Values estimated by a neural network (not simulated directly):

## ZrCo on top of SiGe(001)
ML-r2SCAN with HSE06 band edges results
remark: this method failed a lab check
electron injection barrier: 0.5 eV

## HfGe₂ on top of AlGaN₂(10-10)
ML-r2SCAN with HSE06 band edges results
remark: this method failed a lab check
electron injection barrier: 1.4 eV

## HfW₂ on top of Si(001), with interfacial Zn
ML-r2SCAN with HSE06 band edges results
remark: this method failed a lab check
electron injection barrier: 0.4 eV

## Ti₃Pt on top of β-Ga₂O₃(001)
ML-r2SCAN with HSE06 band edges results
remark: this method failed a lab check
electron injection barrier: -0.1 eV

## Zr on top of N-terminated diamond(110)
ML-r2SCAN with HSE06 band edges results
remark: this method failed a lab check
electron injection barrier: 3.0 eV

## TaC on AlGaN2(10-10)
ML-r2SCAN with HSE06 band edges results
remark: this method failed a lab check
electron injection barrier: 1.5 eV

## Ti3Rh5 on diamond(111)
ML-r2SCAN with HSE06 band edges results
remark: this method failed a lab check
electron injection barrier: 4.1 eV

## TiP on N-terminated diamond(001)
ML-r2SCAN with HSE06 band edges results
remark: this method failed a lab check
electron injection barrier: 3.3 eV

## ScSi on top of α-Ga₂O₃(0001)
ML-r2SCAN with HSE06 band edges results
remark: this method failed a lab check
electron injection barrier: 0.0 eV

## RhPb₂ on top of O-terminated diamond(001)
ML-r2SCAN with HSE06 band edges results
remark: this method failed a lab check
electron injection barrier: 2.9 eV

## Pd₅B₂ on top of ZnS(001)
ML-r2SCAN with HSE06 band edges results
remark: this method failed a lab check
electron injection barrier: 1.5 eV

## CuSe₂ on top of Ga₂AsSb(001)
ML-r2SCAN with HSE06 band edges results
remark: this method failed a lab check
electron injection barrier: 0.2 eV

## TaMoN on GaN(10-10)
ML-r2SCAN with HSE06 band edges results
remark: this method failed a lab check
electron injection barrier: 0.7 eV

## V₅Si₃ on top of AlN(0001)
ML-r2SCAN with HSE06 band edges results
remark: this method failed a lab check
electron injection barrier: 2.4 eV

## TiIr on InP(001)
ML-r2SCAN with HSE06 band edges results
remark: this method failed a lab check
electron injection barrier: 0.3 eV

## ErAu on top of GaN(10-10)
ML-r2SCAN with HSE06 band edges results
remark: this method failed a lab check; 4f levels left out
electron injection barrier: 0.8 eV

## TiPt₃ on top of GaAs(001)
ML-r2SCAN with HSE06 band edges results
remark: this method failed a lab check
electron injection barrier: 0.7 eV

## ZrNi₃ on top of F-terminated diamond(110)
ML-r2SCAN with HSE06 band edges results
remark: this method failed a lab check
electron injection barrier: 0.8 eV

## Mo3S4 on AlN(0001)
ML-r2SCAN with HSE06 band edges results
remark: this method failed a lab check
electron injection barrier: 2.1 eV

## CuZn on top of ZnO(000-1)
ML-r2SCAN with HSE06 band edges results
remark: this method failed a lab check
electron injection barrier: 0.1 eV

## VH₂ on top of β-Ga₂O₃(-201)
ML-r2SCAN with HSE06 band edges results
remark: this method failed a lab check
electron injection barrier: 0.1 eV

## ScNi2 on Ga2AsP(110)
ML-r2SCAN with HSE06 band edges results
remark: this method failed a lab check
electron injection barrier: 0.9 eV

## TaCo₂Ga on top of 3C-SiC(110)
ML-r2SCAN with HSE06 band edges results
remark: this method failed a lab check
electron injection barrier: 0.5 eV

## MoPt₂Si₃ on top of Si(110), with interfacial N
ML-r2SCAN with HSE06 band edges results
remark: this method failed a lab check
electron injection barrier: 0.7 eV

## OsB₂ on top of GaSb(110)
ML-r2SCAN with HSE06 band edges results
remark: this method failed a lab check
electron injection barrier: 0.2 eV

## LaRu₂ on top of 4H-SiC(0001)
ML-r2SCAN with HSE06 band edges results
remark: this method failed a lab check
electron injection barrier: 1.2 eV

## YZn on top of GaN(10-10)
ML-r2SCAN with HSE06 band edges results
remark: this method failed a lab check
electron injection barrier: 0.9 eV

## YSb on top of SiGe(001)
ML-r2SCAN with HSE06 band edges results
remark: this method failed a lab check
electron injection barrier: 0.5 eV

## ScIn3 on 3C-SiC(001)
ML-r2SCAN with HSE06 band edges results
remark: this method failed a lab check
electron injection barrier: 0.3 eV

## PdGa5 on SiGe(001)
ML-r2SCAN with HSE06 band edges results
remark: this method failed a lab check
electron injection barrier: 0.8 eV

## MoNi₃ on top of Ga₂AsSb(110)
ML-r2SCAN with HSE06 band edges results
remark: this method failed a lab check
electron injection barrier: 0.1 eV

## VIr₃ on top of Si(110), with interfacial Pt
ML-r2SCAN with HSE06 band edges results
remark: this method failed a lab check
electron injection barrier: 0.8 eV